CaLaCuSeS2 (space group P3, no. 143) by ML-r²SCAN → hole eff. mass (ab plane) 1.41 m0
CsPdRhF6 (space group P312, no. 149) by ML-r²SCAN → hole eff. mass (ab plane) 17.3 m0
AgHg2AlS4 (space group I-42m, no. 121) by ML-r²SCAN+rVV10 → hole eff. mass (ab plane) 1.23 m0
Ba2MgP2 (space group P-3c1, no. 165) by ML-r²SCAN+rVV10 → hole eff. mass (ab plane) 1.23 m0
Nd2Se2S (space group R-3m, no. 166) by ML-r²SCAN+rVV10 → hole eff. mass (ab plane) 1.13 m0
Th2PdO6 (space group P-3m1) by ML-r²SCAN → hole eff. mass (ab plane) 2.83 m0
Tl2ZnSnS4 (space group I-42m) by ML-r²SCAN+rVV10 → hole eff. mass (ab plane) 0.45 m0
Cs4CdAs2 (space group P63/m, no. 176) by ML-r²SCAN+rVV10 → hole eff. mass (ab plane) 2.11 m0